Formula	Space group	System	Method	Remark	Result
amorphous Al55Si35Y10 oxide	-	-	an ML model of a learned potential	-	density ρ 2.89 g/cm^3
Rb2TaBeGeSbO9	No. 6	-	ML-PBE0	-	static dielectric constant κ 12.6
AgAu2Sc2InO6	No. 12	(13-2)-oriented surface	ML-r2SCAN meta-GGA	-	ionisation energy 5.28 eV
a-Al0.89Y0.11O1.054N0.297	-	-	an ML model of a learned potential	-	density ρ 3.30 g/cm^3
CuNbO3 (copper niobium oxide)	No. 12	N_{O} defect	ML-r²SCAN with HSE06 band edges	further charges may be stable	acceptor ionization energy (0/−1) 0.58 eV
Y-Cu-Mg compound Y3Cu3Mg	No. 74	-	ML-r2SCAN meta-GGA	-	Drude plasma frequency 3.04 eV
amorphous Si20Sb14Se46Te20	-	-	ML-r2SCAN meta-GGA	a learned potential made the glass	εs 12.1
Pb0.5Ba0.5TiO3/KNbO3 interface, strained to Sr0.5Ca0.5SnO3 (001)	-	-	an ML model of a dielectric-dependent hybrid with spin–orbit coupling	this method failed a lab check	valence band step from the second layer to the first layer 0.70 eV
AlGe2N3	No. 156	Mg_{Al} defect	ML-DD-RSH-CAM	further charges may be stable	charge-state transition level (+1/0) referenced to the VBM 0.03 eV
In0.8125Ga0.1875As/Al0.1875Ga0.8125Sb on InP(001)	-	-	ML-HSE06 with spin–orbit coupling	this method failed a lab check	valence band step from the second layer to the first layer -0.68 eV
a-Ga33Ge21Si20S26	-	-	ML-HSE06 hybrid DFT	a learned potential made the glass	estimated Eg (without band tails) 2.00 eV
Y2Zr2CrGa2Rh7	No. 115	-	ML-r2SCAN meta-GGA	-	Drude plasma frequency 2.55 eV
amorphous Si6Ga17Te4Se73	-	-	ML-HSE06 hybrid DFT	a learned potential made the glass	estimated Eg (without band tails) 1.90 eV
amorphous SiO2/HfO2 with an oxide layer of 75% Sr and 25% Nb	-	-	ML-r2SCAN meta-GGA	a learned potential made the glass; this method failed a lab check; the HfO2 is largely crystalline	ΔVT -0.963 V
Al	Fm-3m	dilute Ru solute	ML-r2SCAN meta-GGA	-	solution energy relative to the elemental solute -1.84 eV
BaLaAl2Ge2Pt4	No. 99	-	ML-r2SCAN meta-GGA	-	estimated band gap 0.00 eV